In place of calculations or measurements, all entries below give a machine-learned model's estimate of what the named method would yield. Some random noise has been added.

For a system consisting of a defect pair in cubic BN with Hf at a site normally held by B next to the Na_B substitutional defect, the ML-predicted HSE06 defect binding energy (pair and separate parts all uncharged, positive means bound) is 4.5 eV.
For Sb at a site normally held by Si at the boundary between Si(110) and a film of Mo2C (ζ-Fe2N type) (remark: an idealized interface), the ML-predicted r2SCAN energy of segregation (dopant at the optimal interface site minus dopant in the semiconductor) is about -1.03 eV.
The ML-predicted r2SCAN+rVV10 film-substrate work of separation (including relaxation, with the impurity remaining on the surface where it is more stable) for Pd(001) on RuO2(101) (rutile structure) with Mg at 13.0 atoms per nm² between them (remark: this method has passed no lab check, and failed one on pairs that react) is about 2.62 J/m2.
Within ML-predicted r2SCAN, the bulk-to-interface transfer energy (dopant energy at the best interface site minus that in the semiconductor) for the C-on-Si substitution at the interface between Sn and Si(110) (remark: an idealized interface) comes to about -0.5 eV.
For reference, the ML-predicted r2SCAN relaxed film-substrate work of separation for the Ni(001)-on-ZrO2(-111) (baddeleyite structure) interface carrying C at 4.5 atoms per nm² (remark: not checked against measurements) is 0.6 J/m2.
Estimated work of adhesion (energy per area to part the interface into relaxed surfaces, leaving the impurity where the energy is lower) for the Cu(001)/rock salt-type TiN(001) junction incorporating an amount of F equivalent to 1/4 ML (remark: not checked against measurements) (ML-predicted r2SCAN): 0.5 J/m².
Within ML-predicted r2SCAN, the interfacial segregation energy for an interface between Au and SiGe(001) containing one Cr atom in an interstitial position (remark: an idealized interface) comes to -1.2 eV.
With the ML-predicted r2SCAN functional, the interface segregation energy for NbIr3 on Ge(001) with Be at a site normally held by Ge at the interface (remark: an idealized interface) works out to -1.2 eV.
For the nearest-neighbour pair of Bi substituting for O and an extra vanadium atom between lattice sites in MgO (remark: all defects neutral), the defect-pair binding energy at the ML-predicted HSE06 level of theory is about 6.2 eV.
